Approximate values from a learned model for known or invented materials (not simulated directly)

Within ML-r2SCAN+rVV10, amorphous La47Al39Zr14 oxynitride with 16% N (remark: a learned potential made the glass) is found to have a per-atom formation energy of -3.19 eV/atom.